a-TiO2-B2O3 (26.6 mol% B2O3, balance TiO2) / ML-r2SCAN with HSE06's shift (remark: a learned potential made the glass; this method failed a lab check) / estimated Tauc gap: 4.17 eV
N3I in Pbcm / ML-HSE06+D3 / estimated band gap: 3.49 eV
(011)-oriented BaN2Al2Si2 surface in Immm, orthorhombic / ML-r²SCAN / work function: 2.46 eV
lithium nickel boride LiNi2B2 in Pbam, orthorhombic, (041) surface plane / ML-r²SCAN / surface energy: 1.65 J/m²